# Output of a DFT surrogate for materials that may not exist (not simulated directly)

| compound | space group | functional | remark | result |
|---|---|---|---|---|
| a-Nb₀.₉Hf₀.₁O₂.₄₅/4H-SiC insulator-semiconductor interface | - | ML-r2SCAN with hybrid band edges | a learned potential made the glass; this method failed a lab check | CBO (barrier for electrons) -0.2 eV |
| Nb₅Ti₂ | I4/mmm | ML-r²SCAN | - | ωp 5.5 eV |
| AgW/a-SiO₂ interface | - | ML-r²SCAN | a learned potential made the glass | rigid work of separation 0.4 J/m² |
| BiSiS | R3̄m | ML-r2SCAN+D4 | - | compression modulus 30 GPa |
| monolayer MoSe2 on Zn(10-10) | - | ML-r2SCAN+rVV10 with HSE06 band edges | this method failed a lab check | Schottky barrier to the conduction band 0.7 eV |
| MoY₃O₇ | C2 | ML-HSE06 | - | estimated energy gap 1.8 eV |
| AlRhRuY | F4̄3m | ML-r²SCAN | - | compression modulus 155 GPa |
| NaNbO3/AgTaO3 on NaTaO3(001) | - | an ML model of a dielectric-dependent hybrid+SOC | this method failed a lab check | valence band step from the second layer to the first layer -0.8 eV |